Learned estimates of DFT results for real and hypothetical materials

When substitutional N on the S site in calcium sulfide CaS (Fm-3m) is calculated with ML-r2SCAN+rVV10 with HSE06 band edges (remark: further charges may be stable), the (1+/0) donor level above the valence band is 0.6 eV. When the rubidium tin oxide Rb2SnO2 (P212121) is calculated with ML-r2SCAN+rVV10, the mh is 2.0 m_0. When the InP0.6875As0.3125/Al0.8125In0.1875Sb heterojunction, pseudomorphic on GaP0.0625Sb0.9375(001) is calculated with ML-HSE06 + spin-orbit coupling (remark: this method failed a lab check), the valence band discontinuity ΔEv (positive if higher in the first layer) is -0.6 eV. When Cmcm TaB(001) deposited on Pm-3m BaSnO3(100) is calculated with ML-r2SCAN+rVV10 with HSE06 band edges (remark: this method failed a lab check), the Schottky barrier height for electrons is -0.6 eV.